Estimated by a model fitted to DFT

We ran ML-r²SCAN+rVV10 on B<sub>13</sub>C<sub>2</sub>(0001) grown on Ti<sub>2</sub>O(01-11) and found that its work of separation is 3.8 J/m².
When the interface between Ta(110) and β-silicon nitride-type Si<sub>3</sub>N<sub>4</sub>(0001) is calculated with ML-r²SCAN+rVV10 (remark: this method failed its lab check), the work of separation is 3.6 J/m².
We ran ML-r²SCAN+rVV10 on SrCl<sub>2</sub>(111) grown on PbS(111) and found that its work of separation is 0.2 J/m².
When KCl(100) grown on KHgF<sub>3</sub>(100) is calculated with ML-r²SCAN+rVV10, the work of separation is 0.9 J/m².
When MgPd(111) grown on Hf<sub>5</sub>Si<sub>3</sub>(0001) is calculated with ML-r²SCAN+rVV10, the work of separation is 4.1 J/m².
When Pm-3m LuPd(110) on I-42d AgInSe2(110) is calculated with ML-r²SCAN+rVV10 (remark: this method failed a lab check: work of separation), the work of separation is 1.8 J/m².
When Fe<sub>4</sub>N(111) grown on ZrB<sub>2</sub>(0001) is calculated with ML-r²SCAN+rVV10, the work of separation is 5.5 J/m².
We ran ML-r²SCAN+rVV10 on GaSb(110) grown on ZrS<sub>2</sub>(0001) and found that its work of separation is 0.2 J/m².
We ran ML-r²SCAN+rVV10 on VB(010) grown on TiIr<sub>3</sub>(100) and found that its work of separation is 6.2 J/m².
We ran ML-r²SCAN+rVV10 on P2/c ScNbO4(110) on Cc Cu2GeS3(010) and found that its work of separation is 0.9 J/m².
When Cmce CoGe2(110) on Cmcm CrB(111) is calculated with ML-r²SCAN+rVV10, the work of separation is 3.3 J/m².
We ran ML-r²SCAN+rVV10 on SiO<sub>2</sub>(001) (I-42d) grown on P<sub>2</sub>O<sub>5</sub>(100) and found that its work of separation is 0.8 J/m².
We ran ML-r²SCAN+rVV10 on the interface between CuPd(110) and Si-terminated CoSi(111) (remark: this method has passed no lab check, and failed one on pairs that react) and found that its work of separation is 3.5 J/m².
We ran ML-r²SCAN+rVV10 on TiSi<sub>2</sub>(111) (Fddd) grown on In(101) and found that its work of separation is 1.2 J/m².
When P6/mmm ZrB2(11-20) on R-3m Sr3V2O8(01-12) is calculated with ML-r²SCAN+rVV10 (remark: this method failed a lab check: work of separation), the work of separation is 2 J/m².
When Bi<sub>2</sub>Ir<sub>2</sub>O<sub>7</sub>(110) grown on cubic CdS(110) is calculated with ML-r²SCAN+rVV10 (remark: this method failed a lab check: work of separation), the work of separation is 1.2 J/m².
We ran ML-r²SCAN+rVV10 on TiGa<sub>3</sub>(101) grown on SnO<sub>2</sub>(101) (remark: this method failed a lab check: work of separation) and found that its work of separation is 2.6 J/m².
When SrSn(001) grown on Ti<sub>2</sub>AlC(0001) is calculated with ML-r²SCAN+rVV10, the work of separation is 2.1 J/m².
We ran ML-r²SCAN+rVV10 on Pm-3m TiRe(100) on I-42d CaGeN2(001) (remark: this method failed a lab check: work of separation) and found that its work of separation is 3.2 J/m².
When CoAl(111) grown on CuPN<sub>2</sub>(100) is calculated with ML-r²SCAN+rVV10 (remark: this method failed a lab check: work of separation), the work of separation is 3.4 J/m².
When ZrSi<sub>2</sub>(010) grown on ScAuSn(110) is calculated with ML-r²SCAN+rVV10 (remark: this method failed a lab check: work of separation), the work of separation is 2.4 J/m².
When BiF<sub>3</sub>(100) grown on Ar(111) is calculated with ML-r²SCAN+rVV10, the work of separation is 0.2 J/m².
We ran ML-r²SCAN+rVV10 on Pm-3m TbHg(110) on Fd-3m ZrMo2(100) and found that its work of separation is 3.1 J/m².
When ZrTe<sub>3</sub>(001) grown on Pr(0001) is calculated with ML-r²SCAN+rVV10, the work of separation is 1.8 J/m².
We ran ML-r²SCAN+rVV10 on P-6m2 GaSe(0001) on P63/mmc LiO(0001) and found that its work of separation is 0.3 J/m².
When ZrW<sub>2</sub>(100) grown on Zr<sub>3</sub>Si(100) is calculated with ML-r²SCAN+rVV10, the work of separation is 4.7 J/m².
When CuAu(001) grown on Ta<sub>2</sub>C(01-11) is calculated with ML-r²SCAN+rVV10, the work of separation is 3.8 J/m².
We ran ML-r²SCAN+rVV10 on BaF<sub>2</sub>(111) grown on ScN(100) and found that its work of separation is 0.5 J/m².
When In(101) grown on Pt<sub>2</sub>Ge<sub>3</sub>(001) is calculated with ML-r²SCAN+rVV10, the work of separation is 1.6 J/m².
We ran ML-r²SCAN+rVV10 on Hf<sub>2</sub>Ge(112) grown on SrPd<sub>2</sub>(111) and found that its work of separation is 3.1 J/m².
We ran ML-r²SCAN+rVV10 on TiN(100) grown on orthorhombic SrZrO<sub>3</sub>(010) (remark: this method failed a lab check: work of separation) and found that its work of separation is 2.2 J/m².
When Sr<sub>2</sub>ZnN<sub>2</sub>(001) grown on Pb<sub>2</sub>O<sub>3</sub>(100) is calculated with ML-r²SCAN+rVV10, the work of separation is 1 J/m².